Estimated by a model fitted to DFT

Compound & Space group & System & Theory & Remark & Result \\
\hline
monoclinic HfO2 & P21/c & Ta on Hf's site next to interstitial Li & estimated HSE06 & shallow levels aren't counted & trap level E$_t$ − E$_v$ (0/1-) 5.58 eV \\
diamond cubic Si & Fd-3m & Ge on Si's site next to a vacancy of Si & ML-HSE06 & - & binding energy of the complex (positive = bound) for E$_F$ = E$_v$ + E$_g$/2 0.43 eV \\
low quartz (SiO$_2$) & - & (Na$_\text{Si}$ + F$_\text{i}$) complex & ML-HSE06 & shallow levels aren't counted & trap level E$_t$ − E$_v$ (2-/3-) 4.45 eV \\
ZrO2 & P42/nmc & Sc migration by the vacancy mechanism, tetragonal, on Zr's site, paired with a vacancy of Zr, charge -5 & ML-estimated r2SCAN & - & migration barrier 2.98 eV \\
wurtzite BeO & - & Mo hopping between interstitial positions, doubly positive & ML-r2SCAN & - & migration barrier 2.15 eV \\
4H-SiC & P6$_3$mc, No. 186 & (B$_\text{Si}$ + Be$_\text{C}$) complex & ML-HSE06 & shallow levels aren't counted & trap level E$_t$ − E$_v$ (1+/0) 0.58 eV \\
AlN & - & (Be$_\text{Al}$ + Sr$_\text{Al}$) complex & ML-predicted HSE06 & - & binding energy of the complex (positive = bound) for Be$_\text{Al}$′ + Sr$_\text{Al}^{×}$ → (Be$_\text{Al}$-Sr$_\text{Al}$)′ 0.86 eV \\
hexagonal La2O3 & P-3m1 & C on La's site next to Ga on O's site & surrogate HSE06 & shallow levels aren't counted & trap level E$_t$ − E$_v$ (5-/6-) 4.86 eV \\
SnO & P4/nmm & S migration by the vacancy mechanism, tetragonal, on O's site, paired with a vacancy of O, charge +2 & ML-predicted r2SCAN & - & migration barrier 1.45 eV \\
GaP & - & (Va$_\text{Ga}$ + C$_\text{i}$) complex & ML-HSE06 & shallow levels aren't counted & trap depth E$_c$ − E$_t$ (2-/3-) 0.29 eV \\
C & Fd-3m & interstitial Fe next to interstitial H & surrogate HSE06 & shallow levels aren't counted & trap depth E$_c$ − E$_t$ (0/1-) 0.16 eV \\
alpha-Al$_2$O$_3$ & R$\bar{3}$c, No. 167 & (Na$_\text{Al}$ + Cr$_\text{i}$) complex & estimated HSE06 & - & binding energy of the complex (positive = bound) for p-type limit, E$_F$ = E$_v$ 0.48 eV \\
bixbyite In2O3 & Ia-3 & La on In's site next to Zn on In's site & estimated HSE06 & - & binding energy of the complex (positive = bound) for E$_F$ = E$_v$ + E$_g$/2 0.19 eV \\
Ge & - & (Te$_\text{Ge}$ + Te$_\text{Ge}$) complex & surrogate HSE06 & - & binding energy of the complex (positive = bound) for neutral pair from neutral constituents -0.13 eV \\
AlAs & - & diffusion of the Zr$_\text{Al}$-Va$_\text{Al}$ complex, doubly negative & estimated r2SCAN & - & migration barrier 1.95 eV \\
InGaZnO$_4$ & P2/m, No. 10 & (Al$_\text{Zn}$ + S$_\text{O}$) complex, chemically ordered alloy & estimated HSE06 & - & binding energy of the complex (positive = bound) for Al$_\text{Zn}^{•}$ + S$_\text{O}^{••}$ → (Al$_\text{Zn}$-S$_\text{O}$)$^{•••}$ -0.99 eV \\
beta-Si$_3$N$_4$ & - & (Se$_\text{N}$ + Li$_\text{i}$) complex & ML-predicted HSE06 & - & binding energy of the complex (positive = bound) for Se$_\text{N}$′ + Li$_\text{i}$′ → (Se$_\text{N}$-Li$_\text{i}$)′′ 0.3 eV \\
GaN & - & (S$_\text{N}$ + F$_\text{i}$) complex & ML-predicted HSE06 & - & binding energy of the complex (positive = bound) for S$_\text{N}^{•}$ + F$_\text{i}^{•}$ → (S$_\text{N}$-F$_\text{i}$)$^{••}$ -0.28 eV \\
beta-Ga$_2$O$_3$ & - & (S$_\text{O}$ + K$_\text{i}$) complex & estimated HSE06 & - & binding energy of the complex (positive = bound) for S$_\text{O}^{×}$ + K$_\text{i}^{•}$ → (S$_\text{O}$-K$_\text{i}$)$^{•}$ 0.02 eV \\
anatase TiO2 & I41/amd & Al on Ti's site next to I on O's site & ML-HSE06 & - & binding energy of the complex (positive = bound) for Al$_\text{Ti}$′ + I$_\text{O}^{•••}$ → (Al$_\text{Ti}$-I$_\text{O}$)$^{••}$ 1.07 eV \\
rutile GeO$_2$ & - & (H$_\text{i}$ + Ni$_\text{i}$) complex & ML-estimated HSE06 & - & binding energy of the complex (positive = bound) for neutral pair from neutral constituents 0.43 eV \\
LaAlO3 & R-3c & Cd migration by the interstitial mechanism, rhombohedral, charge +2 & ML-predicted r2SCAN & - & migration barrier 1.2 eV \\
cuprite Cu$_2$O & - & Br hopping between interstitial positions, singly negative & ML-HSE06 & - & migration barrier 0.25 eV \\
zinc-blende GaSb & F-43m & Sr on Ga's site next to interstitial N & ML-HSE06 & shallow levels aren't counted & trap level E$_t$ − E$_v$ (0/2-) 0.49 eV \\
zinc-blende GaAs & F-43m & Cu on Ga's site next to Mg on Ga's site & ML-predicted HSE06 & - & binding energy of the complex (positive = bound) for n-type limit, E$_F$ = E$_c$ -0.55 eV \\
zinc-blende Si$_{0.5}$Ge$_{0.5}$ & - & (As$_\text{Si}$ + Li$_\text{i}$) complex, chemically ordered alloy & ML-predicted HSE06 & - & binding energy of the complex (positive = bound) for As$_\text{Si}^{•}$ + Li$_\text{i}^{•}$ → (As$_\text{Si}$-Li$_\text{i}$)$^{••}$ -0.35 eV \\